These calculated values have been blurred a little, so none is exact

Q: What does approximate DFT-HSE06 give for a V(Cd)-H(i) pair in zincblende cadmium telluride (F-43m)?
A: The E_bind (isolated defects minus complex) for (V(Cd)–H(i))• formed from V(Cd)× + H(i)• is 0.53 eV.

Q: What does approximate DFT-HSE06 give for a Be(Ga)-V(Sb) pair in zincblende gallium antimonide (remark: the host may rearrange around Be_Ga–v_Sb(-2); v_Sb(-1) can rearrange into a lower defect; v_Sb can rearrange into a lower defect)?
A: The E_bind (isolated defects minus complex) for (Be(Ga)–V(Sb))′′ formed from Be(Ga)′ + V(Sb)′ is -0.08 eV.

Task: estimate the approximate DFT-HSE06 result for a W(Hf)-V(Zr) pair in ordered Hf0.5Zr0.5O2 (Pc) (ordered alloy structure) (remark: v_Zr can rearrange into a lower defect; a level of W_Hf–v_Zr may be missing).
Answer: E_bind (isolated defects minus complex) for (W(Hf)–V(Zr))× formed from W(Hf)•• + V(Zr)′′ 0.98 eV

Task: estimate the approximate DFT-HSE06 result for a Sn(In)-V(Ga) pair in IGZO (InGaZnO4) (P2/m) (ordered alloy structure) (remark: the host may rearrange around Sn_In–v_Ga(+1); the host may rearrange around v_Ga(0); v_Ga can rearrange into a lower defect).
Answer: E_bind (isolated defects minus complex) for (Sn(In)–V(Ga))• formed from Sn(In)• + V(Ga)× -0.25 eV

Task: estimate the approximate DFT-HSE06 result for Al on Zn's site next to Cl on Se's site in zinc-blende ZnSe (F-43m).
Answer: E_bind (isolated defects minus complex) for (Al(Zn)–Cl(Se))•• formed from Al(Zn)• + Cl(Se)• -0.51 eV

Q: What does approximate DFT-HSE06 give for a B(C)-N(C) pair in cubic diamond (carbon)?
A: The E_bind (isolated defects minus complex) for E_F = E_v + E_g/2 is 2.46 eV.

Task: estimate the approximate DFT-HSE06 result for a C(As)-C(As) pair in B3 aluminum arsenide.
Answer: E_bind (isolated defects minus complex) for E_F = E_v + E_g/2 -0.54 eV

Q: What does approximate DFT-HSE06 give for a Ti(Hf)-Y(Hf) pair in monoclinic hafnia?
A: The E_bind (isolated defects minus complex) for (Ti(Hf)–Y(Hf))′ formed from Ti(Hf)× + Y(Hf)′ is 0.59 eV.